Output of a DFT surrogate for known or invented materials

Within an ML model of the study of adsorption in HSE06 (starting from r2SCAN's structures), the (110) face of As7 Ga8 Sb1 (F-43m) is found to have a HSE06-calculated oxygen adsorption energy ΔE_O of 1.0 eV.

Within ML-r2SCAN+U, the (010) face of Bi2 Fe1 Ga1 O6 (Pc) is found to have an ionization potential of 6.0 eV.

the BiOCl(001)/SiC(111)B (F-43m) heterojunction was studied in ML-r2SCAN+rVV10 with HSE06 band edges, where its valence-band offset (BiOCl minus SiC) equals -2.7 eV.

Within ML-r2SCAN+rVV10, amorphous silicon boron aluminum zirconium oxide (Si0.64B0.27Al0.04Zr0.05O1.845) (remark: a learned potential made the glass) is found to have a tensile modulus of 53 GPa.

Within ML-r2SCAN meta-GGA, the (0001) face of S1 Sb1 (P-6m2) is found to have a surface formation energy of 0.0 J/m^2.

As7 Bi8 Mo1 S24 (P1) was studied in ML-r2SCAN+rVV10, where its formation enthalpy equals -0.3 eV/atom.

amorphous aluminum tantalum oxide (Al0.58Ta0.42O1.92) was studied in ML-r2SCAN+rVV10 (remark: a learned potential made the glass), where its mass density equals 5.7 g/cc.

Hf1 O4 Zr1 (I41/amd) (temperature: 300) was studied in ML-r2SCAN meta-GGA, where its κL (avg., isotopically pure, 300 K, r2SCAN-BTE) equals 7 W/(m K).

GaAs0.125Sb0.875/InP on AlAs0.875Sb0.125(001) was studied in ML-HSE06+SOC (remark: this method failed a lab check), where its conduction-band offset (InP minus GaAs0.125Sb0.875) equals -0.4 eV.

a-AlCaSiON (21 at.% Al, 14.3 at.% Ca, 6.7 at.% Si, 55 at.% O and 2.9 at.% N) was studied in ML-r2SCAN meta-GGA (remark: a learned potential made the glass), where its static dielectric constant equals 9.

a film of Pt on diamond(110) was studied in ML-r2SCAN with HSE06 band edges (remark: this method failed a lab check), where its n-type Schottky barrier height equals 4.1 eV.

S4 Sb2 Zr1 (Cm) was studied in ML-r2SCAN meta-GGA (remark: without LO-TO splitting), where its highest-frequency Γ mode without LO–TO splitting equals 344 cm^-1.

Cs4Mg(SCN)6 (P-31c) was studied in ML-r2SCAN meta-GGA, where its valence-band hole effective mass equals 12 m_0.

Within ML-r2SCAN meta-GGA, Zn and Pt on each other's sites in Zn6Co3P3PdPt2 (P4mm) (charge: 0) is found to have an antisite pair formation energy (nearby sites) of 0.6 eV.

Within ML-r2SCAN meta-GGA, NaPr2RuO6 (P21/c) is found to have a rigidity modulus of 59 GPa.

FrNaCaI3Br (Pmc21) was studied in ML-r2SCAN meta-GGA, where its formation enthalpy equals -1.8 eV/atom.

Within ML-HSE06+SOC, Ge/GaAs0.0625P0.9375 on Ge(110) (remark: this method failed a lab check) is found to have a valence-band offset (Ge minus GaAs0.0625P0.9375) of 0.9 eV.

a-SiAlLaON (32.6 at.% Si, 2.2 at.% Al, 1.5 at.% La, 49.7 at.% O and 14 at.% N) was studied in ML-r2SCAN meta-GGA (remark: a learned potential made the glass), where its predicted band gap (tail states included) equals 3.6 eV.

Mg2Tl2Se5 in bilayer form was studied in ML-r2SCAN+rVV10 (remark: this method failed a lab check), where its work of separation equals 0.28 J/m^2.

Within ML-r2SCAN+rVV10, Na2O(110) with a Pd(111) overlayer (remark: this method failed a lab check) is found to have a work of separation of 1.2 J/m^2.

Within ML-r2SCAN with HSE06's shift, amorphous lanthanum hafnium aluminum oxide (La0.47Hf0.27Al0.26O1.635) (remark: a learned potential made the glass; this method failed a lab check) is found to have a predicted Tauc gap energy ET of 5.6 eV.

Within ML-RPBE, the (11-21) face of Co1 Si1 Ti1 (P-62m) is found to have a ΔE_ads(CH3) at the RPBE level of 0.1 eV.

Ca2NbPd2 (Immm) was studied in ML-r2SCAN meta-GGA, where its Drude plasma frequency equals 3.5 eV.

Within ML-r2SCAN+rVV10, Cd2 P5 (F-43m) (temperature: 300) is found to have a κL (avg., isotopically pure, 300 K, r2SCAN-BTE) of 4 W/(m K).